These calculated values have been blurred a little, so none is exact.

Going by approximate HSE06 + SOC, the hole barrier from Al0.625Ga0.375As into In0.25Al0.75As0.375P0.625 for the AlxGa1−xAs (x = 0.625)–In0.25Al0.75As0.375P0.625 heterointerface (substrate: GaAs(001)) should be 0.45 eV.
Checked the approximate dielectric-dependent hybrid + SOC hole barrier from KNbO3 into CaHfO3 for the KNbO3–CaHfO3 heterointerface (substrate: SrTiO3(001)) and got 0.21 eV.
Entry for the Hg0.375Zn0.375Cd0.25S–Hg0.3125Zn0.5Cd0.1875S heterointerface (substrate: ZnSe(001)): approximate HSE06 + SOC hole barrier from Hg0.375Zn0.375Cd0.25S into Hg0.3125Zn0.5Cd0.1875S = about 0.46 eV.
Using approximate HSE06 + SOC, we find that the hole barrier from AlAs0.5625Sb0.4375 into In0.6875Al0.3125As for the AlAs1−xSbx (x = 0.4375)–InxAl1−xAs (x = 0.6875) heterointerface (substrate: InP(001)) is 0.11 eV.
With approximate dielectric-dependent hybrid + SOC, the hole barrier from SrTiO3 into Sr0.5Pb0.5Hf0.75Ti0.25O3 for SrTiO3/Sr0.5Pb0.5Hf0.75Ti0.25O3 on KTaO3(001) is about -0.4 eV.
Within the approximate HSE06 + SOC approximation, the hole barrier from Ge into Al0.8125Ga0.1875P0.875Sb0.125 for the Ge–Al0.8125Ga0.1875P0.875Sb0.125 heterointerface (substrate: Ge(110)) takes the value about 1.03 eV.
System: the In0.4375Al0.375Ga0.1875As0.875Sb0.125–GaSb heterointerface (substrate: GaSb(110)); functional: approximate HSE06 + SOC; hole barrier from In0.4375Al0.375Ga0.1875As0.875Sb0.125 into GaSb: about -0.39 eV.
The hole barrier from LaGa0.5Y0.5O3 into LaAl0.25Sc0.75O3 obtained with approximate dielectric-dependent hybrid + SOC for LaGa0.5Y0.5O3/LaAl0.25Sc0.75O3 on LaGa0.5Y0.5O3(001) is 0.1 eV.
Approximate HSE06 + SOC hole barrier from Al0.5Ga0.5As into In0.5Al0.5As0.25P0.75 for the AlxGa1−xAs (x = 0.5)–In0.5Al0.5As0.25P0.75 heterointerface (substrate: GaAs(001)): about 0.28 eV.
Density functional theory with approximate dielectric-dependent hybrid + SOC puts the hole barrier from PbTiO3 into KTa0.5Nb0.5O3 for the PbTiO3–KTaxNb1−xO3 (x = 0.5) heterointerface (substrate: KTa0.5Nb0.5O3(001)) at about 1.16 eV.
The value we adopt for the approximate HSE06 + SOC hole barrier from In0.4375Ga0.5625As into AlAs0.5Sb0.5 of the InxGa1−xAs (x = 0.4375)–AlAs1−xSbx (x = 0.5) heterointerface (substrate: InP(110)) is 0.19 eV.
Here the hole barrier from LaLuO3 into Ba0.5Sr0.5Zr0.75Sn0.25O3 for LaLuO3/Ba0.5Sr0.5Zr0.75Sn0.25O3 on Ba0.5Sr0.5Zr0.75Sn0.25O3(001) is given by approximate dielectric-dependent hybrid + SOC as about 0.7 eV.
Approximate HSE06 + SOC puts the hole barrier from GaAs into MgS0.875Se0.0625Te0.0625 for GaAs/MgS0.875Se0.0625Te0.0625 on Ge(110) at 1.77 eV.
Result for the AlAs1−xPx (x = 0.125)–GaP1−xSbx (x = 0.25) heterointerface (substrate: GaAs(110)), approximate HSE06 + SOC level, hole barrier from AlAs0.875P0.125 into GaP0.75Sb0.25: -0.83 eV.
For the AlAs–GaAs1−xPx (x = 0.125) heterointerface (substrate: GaAs(110)), the hole barrier from AlAs into GaAs0.875P0.125 expected from approximate HSE06 + SOC is about -0.70 eV.
The hole barrier from β-Al1.25In0.25Ga0.5O3 into β-Al0.75Ga1.25O3 for the β-Al1.25In0.25Ga0.5O3–β-(AlxGa1−x)2O3 (x = 0.375) heterointerface (substrate: β-Ga2O3(010)) (remark: this method failed a lab check: barrier for holes), according to approximate dielectric-dependent hybrid + SOC, is about -0.3 eV.
Turning to the GaSb–MgS1−xTex (x = 0.5625) heterointerface (substrate: GaSb(110)), the approximate HSE06 + SOC hole barrier from GaSb into MgS0.4375Te0.5625 amounts to about 1.82 eV.
Question: For the InAs1−xPx (x = 0.25)–In0.875Ga0.125As0.6875P0.3125 heterointerface (substrate: GaSb(001)), what is the hole barrier from InAs0.75P0.25 into In0.875Ga0.125As0.6875P0.3125 in approximate HSE06 + SOC? Answer: -0.18 eV.
